Surrogate-model predictions

Task: estimate the estimated r2SCAN+rVV10 result for cubic LaRh2(111)/L21 Co2FeSi(100).
Answer: work of interfacial separation 3.99 J/m2

Q: What does estimated r2SCAN+rVV10 give for α-Ta(100)/CdSb-type ZnAs(100) (remark: this method failed a lab check: work of separation)?
A: The work of interfacial separation is 3.32 J/m2.

Q: What does estimated r2SCAN+rVV10 give for P63/mmc Ru(10-10) on I4/mmm NbPd3(101)?
A: The work of interfacial separation is 5.93 J/m2.

Task: estimate the estimated r2SCAN+rVV10 result for hexagonal Li3P(10-10)/rhombohedral BiI3(01-12).
Answer: work of interfacial separation 0.76 J/m2

Q: What does estimated r2SCAN+rVV10 give for Hf(0001) deposited on AlN(10−10) (remark: this method failed its lab check)?
A: The work of separation (WoS) is 2.84 J/m2.

Task: estimate the estimated r2SCAN+rVV10 result for orthorhombic Sr2PdO3(001)/rhombohedral CaCN2(01-12).
Answer: work of interfacial separation 0.82 J/m2

Q: What does estimated r2SCAN+rVV10 give for orthorhombic NiSi(111)/B1 NaI(110) (remark: this method failed a lab check: work of separation)?
A: The work of interfacial separation is 0.62 J/m2.

Task: estimate the estimated r2SCAN+rVV10 result for AgMg(110) deposited on Nb2C(01−11) (remark: this method has passed no lab check, and failed one on pairs that react).
Answer: work of separation (WoS) 2.32 J/m2

Task: estimate the estimated r2SCAN+rVV10 result for hexagonal HfB2(10-11)/C15 MgCu2(111).
Answer: work of interfacial separation 3.3 J/m2

Task: estimate the estimated r2SCAN+rVV10 result for tetragonal InGaAs2(100) [zincblende (110)]/orthorhombic BaZnF4(010).
Answer: work of interfacial separation 0.63 J/m2

Task: estimate the estimated r2SCAN+rVV10 result for cubic Laves phase ScNi2(111)/cubic Nb3Ge(111).
Answer: work of interfacial separation 4.02 J/m2

Task: estimate the estimated r2SCAN+rVV10 result for rhombohedral GeSb2Te4(0001)/trigonal BaMg2Sb2(0001).
Answer: work of interfacial separation 0.39 J/m2